Surrogate-model predictions

estimated HSE06 run on monoclinic ZrO2, Ti substituting for Zr in the first coordination shell of a single As atom replacing O (remark: shallow levels aren't counted) finished: transition level above valence band (-1/-2) = 4.18 eV
ML-predicted HSE06 run on bulk 2H-MoS2, nearest-neighbour pair of substitutional F on the S site and substitutional Lu on the Mo site (remark: shallow levels aren't counted) finished: 0/-1 level relative to the VBM = 0.98 eV
ML-estimated HSE06 run on wurtzite BeO, Hf_Be-Ta_Be complex (remark: shallow levels aren't counted) finished: E(-3/-4) − E_VBM = 9.54 eV
ML-estimated HSE06 run on rock-salt MgO, complex of an As atom occupying an O site and P substituting for Mg (remark: shallow levels aren't counted) finished: thermodynamic +3/+2 level above the valence band = 1.57 eV
ML-predicted HSE06 run on hexagonal La2O3, P on La's site next to interstitial O (remark: shallow levels aren't counted) finished: position of the -4/-5 level above the VBM = 5.29 eV
ML-predicted HSE06 run on corundum (Al2O3), Mg_Al-Mg_Al pair (remark: shallow levels aren't counted) finished: transition level for +1/0 relative to the VBM = 0.33 eV
estimated HSE06 run on diamond cubic Si in Fd-3m, C on Si's site next to interstitial vanadium (V, which isn't a vacancy) (remark: shallow levels aren't counted) finished: (+/2+) level relative to the valence band maximum = 0.32 eV
ML-HSE06 run on α-quartz SiO2 in P3221, extra, interstitial Fe atom next to an extra, interstitial O atom (remark: shallow levels aren't counted) finished: ε(+2/+1) above the valence band maximum = 0.57 eV
estimated HSE06 run on β-Si3N4, Hf on Si's site next to Lu on Si's site (remark: shallow levels aren't counted) finished: transition level for -1/-2 relative to the VBM = 4.99 eV
ML-estimated HSE06 run on HfSiO4 in I41/amd, beryllium interstitial beside substitutional sulfur on the oxygen sublattice (remark: shallow levels aren't counted) finished: -2/-3 level relative to the VBM = 7.21 eV
ML-HSE06 run on germanium, Li interstitial beside Mo substituting for Ge (remark: shallow levels aren't counted) finished: ε(+2/+1) referenced to the valence band edge = 0.08 eV
estimated HSE06 run on zinc-blende BAs, complex of an extra Ni atom between lattice sites and substitutional Ni on the B site at nearest-neighbour separation (remark: shallow levels aren't counted) finished: +1/0 ionization level above the VBM = 0.18 eV
ML-HSE06 run on bixbyite In2O3, Fe_In-Re_In pair (remark: shallow levels aren't counted) finished: ε(+1/0) − E_V = 2.57 eV
ML-HSE06 run on tetragonal GeO2, complex of the Li_Ge substitutional defect and Mg on the Ge sublattice at nearest-neighbour separation (remark: shallow levels aren't counted) finished: transition level above valence band (-1/-2) = 1.55 eV
estimated HSE06 run on cubic Sc2O3 in Ia-3, nearest-neighbour configuration of Re substituting for Sc and one Co atom in an interstitial position (remark: shallow levels aren't counted) finished: location of ε(+2/+1) above the valence band edge = 3.72 eV
estimated HSE06 run on rutile SnO2, one Zr atom in place of a host Sn atom adjacent to S at a site normally held by O (remark: shallow levels aren't counted) finished: location of ε(+6/+4) above the valence band edge = 0.63 eV
ML-estimated HSE06 run on wurtzite GaN, manganese on the gallium site paired with a chromium interstitial (remark: shallow levels aren't counted) finished: ε(+2/+1) above the valence band maximum = 1.06 eV
surrogate HSE06 run on polar orthorhombic HfO2, complex of Fe occupying one Hf site and substitutional Sn on the Hf site at nearest-neighbour separation (remark: shallow levels aren't counted) finished: -1/-2 ionization level above the VBM = 3.37 eV
ML-HSE06 run on β-Ga2O3, P_O-S_O complex (remark: shallow levels aren't counted) finished: +1/-1 charge-state transition energy above the VBM = 2.97 eV
surrogate HSE06 run on zinc-blende GaP, one Be atom in place of a host Ga atom paired with Ti substituting for Ga at nearest-neighbour distance (remark: shallow levels aren't counted) finished: transition level above valence band (0/-1) = 1.31 eV
ML-HSE06 run on rutile (TiO2), one Ge atom in place of a host Ti atom adjacent to substitutional Ba on the Ti site (remark: shallow levels aren't counted) finished: 0/-2 ionization level above the VBM = 1.09 eV
surrogate HSE06 run on fluorite CaF2, nearest-neighbor pair of an extra, interstitial K atom and substitutional Ta on the Ca sublattice (remark: shallow levels aren't counted) finished: transition level above valence band (+4/+3) = 3.93 eV
estimated HSE06 run on zinc-blende GaAs in F-43m, nearest-neighbour pair of substitutional Te on the As site and an extra As atom between lattice sites (remark: shallow levels aren't counted) finished: +1/0 ionization level above the VBM = 0.43 eV
estimated HSE06 run on zinc-blende ZnSe, P occupying one Zn site as a nearest neighbour of interstitial O (remark: shallow levels aren't counted) finished: energy of the +1/-1 transition above the valence band top = 1.76 eV
ML-estimated HSE06 run on rhombohedral LaAlO3, Hf on Al's site next to Ta on Al's site (remark: shallow levels aren't counted) finished: position of the +1/0 level above the VBM = 5.27 eV
estimated HSE06 run on BN in F-43m, 1NN complex of the N monovacancy with a single Ba atom replacing B (remark: shallow levels aren't counted) finished: transition level for 0/-1 relative to the VBM = 4.67 eV
estimated HSE06 run on crystalline InGaZnO4, with Ga and Zn ordered in rows, Na on In's site next to S on O's site (remark: shallow levels aren't counted) finished: 0/-2 level, VBM-referenced = 1.99 eV
surrogate HSE06 run on wurtzite ZnO in P63mc, Sb replacing a Zn atom paired with a H atom at an interstitial site (remark: shallow levels aren't counted) finished: energy of the +4/+2 transition above the valence band top = 1.05 eV
ML-HSE06 run on 4H-SiC, substitutional F on the C site with Pt substituting for C as its nearest neighbour (remark: shallow levels aren't counted) finished: +2/+1 level relative to the VBM = 1.11 eV
ML-predicted HSE06 run on cubic Y2O3 in Ia-3, nearest-neighbor pair of P on the O site and Hf substituting for Y (remark: shallow levels aren't counted) finished: thermodynamic charge transition level (+2/+1) from the valence band = 2.36 eV
estimated HSE06 run on Hf0.5Zr0.5O2 in hafnia's polar orthorhombic form, with Hf and Zr in alternate (001) planes, Cu_i interstitial beside N substituting for O (remark: shallow levels aren't counted) finished: ε(+6/+5) above the valence band maximum = 0.77 eV
ML-HSE06 run on cubic diamond (C), Be interstitial beside substitutional O on the C sublattice (remark: shallow levels aren't counted) finished: position of the 0/-1 level above the VBM = 3.63 eV